Output of a DFT surrogate.

Calculations on BrCl3I4K24O8 (R-3m) with ML-r²SCAN+rVV10 shifted to the HSE06 gap yield a predicted blueshift of the absorption onset from the bandgap of 0.12 eV.
Calculations on an interstitial hydrogen atom (H_i) in ordered Zr0.75Ti0.25O2 (I-42m) (defect formation energy minimized over growth conditions) with ML-r²SCAN with HSE06 band edges (remark: further charges may be stable) yield a formation energy at the VBM for charge state -1 of 6.2 eV.
With ML-r²SCAN, we obtain for Gd2Nb2O7Cl2 (P-1) an electron effective mass for density of states calculations of 7 m_0.
Calculations on BaAs2P (C2/m) with ML-r²SCAN yield a stiffness coefficient c13 of 24 GPa.